# A fitted model's guesses for materials that may not exist (not calculations)

Calculations on Mg8Al6Pd2PtRh3 (Cmmm) with ML-DFT-r2SCAN yield a LSPR quality factor −ε′/ε″ (λ = 633 nm) of 0.69.
With ML-DFT-r2SCAN, we obtain for Mn2Yb6C (Fm-3m) an unscreened Drude plasma energy of 1.65 eV.
With ML-r2SCAN+rVV10, we obtain for MgScBe3AgP4 (P1) an energy spacing of the two uppermost valence bands of 0.158 eV.
With ML-r2SCAN + SOC, we obtain for Ac2CuAs2O (C2/m) a CB spin splitting of 0.0 meV.
Calculations on tetragonal SrO2(001) covered by orthorhombic Pd3B(001) with ML-r2SCAN+rVV10 yield a dipole potential step across the interface of 0.73 eV.
With ML-HSE06 + SOC, we obtain for an InxGa1−xAs (x = 0.375)/Hg0.0625Zn0.9375S0.625Se0.25Te0.125 heterostructure on GaAs(110) a predicted Eg(Hg0.0625Zn0.9375S0.625Se0.25Te0.125) of 2.11 eV.
Calculations on Ca2MnSi2O8 (C2/m) with ML-r2SCAN+U yield a largest magnetic moment from the spin density integrated over an atomic sphere of 2.59 Bohr magnetons.
With ML-DFT-r2SCAN, we obtain for MgTi2InCu2 (Amm2) a vibrational Helmholtz free energy at 1000 K of -379 meV per atom.
With ML-DFT-r2SCAN, we obtain for Y5Rh2Ga (I4/mcm) a density of states at the Fermi level of 0.83 per eV per atom.
With ML-r2SCAN+U, we obtain for CrTiF6 (C2/m) a predicted derivative of the smallest direct gap with respect to ln V of -0.25 eV.
Calculations on Sr2(CO3)Cl2 (P4/mbm) with ML-DFT-r2SCAN yield a highest longitudinal-optic (LO) polar mode frequency of 1604 cm^-1.
Calculations on Ni on Ga's site in AgCd2GaSe4 (I-42m) with ML-DFT-HSE06 (remark: further charges may be stable) yield a (0/−1) charge transition level below the CBM of 1.01 eV.
Calculations on GdNi3 (R-3m) with ML-DFT-r2SCAN yield a spin polarisation of the current of -14 %.
Calculations on K2Na2OsO6 (C2/m) with ML-r2SCAN + SOC yield a spin-splitting parameter α of the valence band of 0.0000 eV Å.
With ML-r2SCAN+rVV10, we obtain for rhombohedral Pt2Te3(0001) covered by cubic ZrN(100) a ΔΦ (ZrN relative to Pt2Te3) of -2.53 eV.
Calculations on Ba3Bi2(AsO4)4 (C2/c) with ML-DFT-r2SCAN yield an elastic modulus of 68 GPa.
Calculations on KNaGeO3 (C2/c) with ML-DFT-r2SCAN yield a vibrational Helmholtz free energy at 50 K of 58.9 meV per atom.
Calculations on Sm2O(AsO4) (P-1) with ML-DFT-r2SCAN yield an elastic modulus c66 of 47.7 GPa.
Calculations on Sr2NiNb2O8 (C2/c) with ML-r2SCAN+U shifted to the HSE06 gap yield a n∞ of 2.05.
With ML-DFT-r2SCAN, we obtain for La2Li2Sn (P4/mbm) an interband contribution to ε2 at 2 eV of 16.9.
Calculations on Be2AlO2N (P-3m1) with ML-DFT-r2SCAN yield an αe of 1.38.
Calculations on Ca4La8Fe8S21O7 (I4/mmm) with ML-r2SCAN+U shifted to the HSE06 gap yield a direct-transition absorption coefficient α(589 nm) of 4.0 per μm.
Calculations on Hf8Sc8AlGa7O40 (P-1) (absolute temperature 300 K) with ML-DFT-r2SCAN yield a Λ_median of heat-carrying phonons of 68 nm.
With ML-DFT-r2SCAN, we obtain for C3PtH6 (R-3) a cohesive energy with SOC of 4.21 eV per atom.